Machine-learning estimates, not calculations

α-Ta(100) grown on bcc Mo(111); ML-r2SCAN+rVV10; W_sep: 4.89 J/m^2
TaN(10-10) (P-62m) grown on hexagonal YCu5(10-10); ML-r2SCAN+rVV10; W_sep: 4.08 J/m^2
I4/mcm Ta2Ni(211) on Im-3m W(110); ML-r2SCAN+rVV10; W_sep: 5.42 J/m^2
cubic CsPbF3(100) grown on SiO2(100) (I-42d); ML-r2SCAN+rVV10; W_sep: 1.03 J/m^2
TaN-terminated ε-TaN-structured TaN(11−21)/Sr(111) interface; ML-r2SCAN+rVV10 (remark: this method has passed no lab check, and failed one on pairs that react); W_sep: 1.96 J/m^2
cubic CoAl(100) grown on fcc Au(111); ML-r2SCAN+rVV10; W_sep: 3.36 J/m^2
α-Th(100) grown on bcc Li(110); ML-r2SCAN+rVV10; W_sep: 1.31 J/m^2
cubic LaSb(100) grown on pyrochlore Bi2Ru2O7(100); ML-r2SCAN+rVV10; W_sep: 1.71 J/m^2
Li2CO3(001)/Sc(0001) interface; ML-r2SCAN+rVV10 (remark: this method failed a lab check: a work of adhesion's change between two substrates); W_sep: 0.59 J/m^2
cubic HfW2(100) grown on D022 NbGa3(001); ML-r2SCAN+rVV10; W_sep: 4.88 J/m^2
L12 NbIr3(111) grown on tetragonal MnIr(112); ML-r2SCAN+rVV10; W_sep: 4.52 J/m^2
I41/amd YSi2(103) on R-3m TlBiTe2(0001); ML-r2SCAN+rVV10 (remark: this method failed a lab check: work of separation); W_sep: 0.42 J/m^2